{"compound": "BiNiAtO6", "space_group": "P-31c, No. 163", "method": "ML-r2SCAN meta-GGA", "average electron effective mass [m₀]": 0.66}